Surrogate-model predictions

Formula  Method  Remark  Work of separation [J/m²]
TaSe<sub>3</sub>(001)/PdCoO<sub>2</sub>(01-12) interface  surrogate r2SCAN+rVV10  -  0.7
Fe(100)/SrS(100) interface  surrogate r2SCAN+rVV10  this method failed a lab check: work of separation  0.9
Pt<sub>2</sub>Si<sub>3</sub>(10-10)/Ta<sub>3</sub>Al<sub>2</sub>C(110) interface  surrogate r2SCAN+rVV10  -  3.5
Co<sub>2</sub>MnSi(111)/NbAs(103) interface  surrogate r2SCAN+rVV10  -  3.3
LaAlO<sub>3</sub>(10−14)/Cu(111) interface  surrogate r2SCAN+rVV10  this method failed a lab check: a work of adhesion's change between two substrates  1.1
hexagonal Co(10-11)/Sr<sub>4</sub>As<sub>2</sub>O(001) interface  surrogate r2SCAN+rVV10  this method failed a lab check: work of separation  1.3
Cu<sub>3</sub>Al(001)/KI(100) interface  surrogate r2SCAN+rVV10  this method failed a lab check: work of separation  0.5
BaBr<sub>2</sub>(100)/AlF<sub>3</sub>(01-12) interface  surrogate r2SCAN+rVV10  -  0.9
P6/mmm LaGa2(0001) on P63/mmc Zn(0001)  surrogate r2SCAN+rVV10  -  1.9
Ta<sub>2</sub>Si(101)/FeNi<sub>3</sub>(100) interface  surrogate r2SCAN+rVV10  -  4.7
AlB<sub>2</sub>(0001)/PdTe<sub>2</sub>(0001) interface  surrogate r2SCAN+rVV10  -  1.3
Cu<sub>2</sub>O(110)/cubic C(110) interface  surrogate r2SCAN+rVV10  -  2.7
NbO(100)/LaOF(100) interface  surrogate r2SCAN+rVV10  this method failed a lab check: work of separation  1.3
cubic Cu₃Au(111) on top of tetragonal Cu₂ZnGeS₄(103)  surrogate r2SCAN+rVV10  this method failed a lab check: work of separation  1.3
Mo<sub>5</sub>Si<sub>3</sub>(100)/SrTe(100) interface  surrogate r2SCAN+rVV10  this method failed a lab check: work of separation  1.4
I4/mmm MoSi2(101) on Pmna PdP2O6(010)  surrogate r2SCAN+rVV10  this method failed a lab check: work of separation  1.3